Hf6CN in P-31c | ML-DFT-HSE06 | estimated VBM–CBM gap: 0.00 eV
Ba2BiGeO5 in Cmc21 | ML-DFT-HSE06 | estimated VBM–CBM gap: 0.00 eV
CuZn2AlS4 in C2/c | ML-DFT-HSE06 | estimated VBM–CBM gap: 2.92 eV
Ba3LaY2Sn6O14 in P1 | ML-DFT-HSE06 | estimated VBM–CBM gap: 1.20 eV
Cs2LiScBr6 in Fm-3m | ML-DFT-HSE06 | estimated VBM–CBM gap: 4.39 eV
CsCdBr3 in C2/c | ML-DFT-HSE06 | estimated VBM–CBM gap: 3.72 eV
Sr3PI3 in P42/nmc | ML-DFT-HSE06 | estimated VBM–CBM gap: 2.45 eV
Pa2Te4Cl in Ima2 | ML-DFT-HSE06 | estimated VBM–CBM gap: 0.05 eV
Ga2FePdS5 in P63/mmc | ML-DFT-HSE06 | estimated VBM–CBM gap: 0.38 eV
RbBaCrS4 in P21/m | ML-DFT-HSE06 | estimated VBM–CBM gap: 0.84 eV
LiSn(HAsO4)F in Pnma | ML-DFT-HSE06 | estimated VBM–CBM gap: 4.25 eV
CrNi9B2S4O13 in Pma2 | ML-DFT-HSE06 | estimated VBM–CBM gap: 1.34 eV
YNbO4 in P21/c | ML-DFT-HSE06 | estimated VBM–CBM gap: 4.58 eV
Ag2CdFeF7 in Imma | ML-DFT-HSE06 | estimated VBM–CBM gap: 3.10 eV
CoNi2Be3 in P-3m1 | ML-DFT-HSE06 | estimated VBM–CBM gap: 0.00 eV
MgMn2In2Te4 in Imm2 | ML-DFT-HSE06 | estimated VBM–CBM gap: 1.44 eV
AgFe4F14 in C2/c | ML-DFT-HSE06 | estimated VBM–CBM gap: 2.75 eV
Si4Bi4Se3S9 in I4/mmm | ML-DFT-HSE06 | estimated VBM–CBM gap: 1.09 eV
HgTm4Sb4Se in Imm2 | ML-HSE06+D3 (remark: 4f levels left out) | estimated VBM–CBM gap: 0.00 eV
Ca5Sb3N in P63/mcm | ML-DFT-HSE06 | estimated VBM–CBM gap: 0.00 eV
C18H18Cu3N18Na2O6 in P-1 | ML-DFT-HSE06 | estimated VBM–CBM gap: 2.96 eV
ZrNBr in R-3m | ML-DFT-HSE06 | estimated VBM–CBM gap: 2.37 eV
Sc2Ge8O19 in P-4m2 | ML-GW (G0W0@r2SCAN) | estimated VBM–CBM gap: 5.69 eV
K4YScCl4F6 in P4/nmm | ML-DFT-HSE06 | estimated VBM–CBM gap: 6.60 eV